Values estimated by a neural network for real and hypothetical materials (not simulated directly):

1. ScCrRh4In2 [No. 123]: ML-r2SCAN meta-GGA (remark: probably metallic, and in good metals electrons carry most of the heat) minimum phonon thermal conductivity 0.9 W/(m K)
2. Sc6SiNiIr2Pd2 [No. 166]: ML-r2SCAN meta-GGA (remark: probably metallic, and in good metals electrons carry most of the heat) minimum phonon thermal conductivity 0.8 W/(m K)
3. Ba6GePd2 [No. 189]: ML-r2SCAN meta-GGA (remark: probably metallic, and in good metals electrons carry most of the heat) minimum phonon thermal conductivity 0.24 W/(m K)
4. Ti3NiAgAsO10 [No. 7]: ML-r2SCAN meta-GGA minimum phonon thermal conductivity 1.7 W/(m K)